Approximate values from a learned model for real and hypothetical materials (not calculations):

With ML-r²SCAN, we obtain for Al4Fr2B6As2O19 (space group Amm2) a r2SCAN high-frequency relative permittivity of 2.6.
Calculations on Ag3Cd4Al3Se2S8 (space group Immm) with ML-r²SCAN yield an ε_inf of 5.9.
Calculations on YAlInCoO6 (space group P21/c) with ML-r²SCAN yield a r2SCAN high-frequency relative permittivity of 5.1.
Calculations on the Cs-Ag-Bi-Au compound Cs6Ag3Bi4Au3 (space group Fdd2) with ML-r²SCAN yield a r2SCAN high-frequency relative permittivity of 8.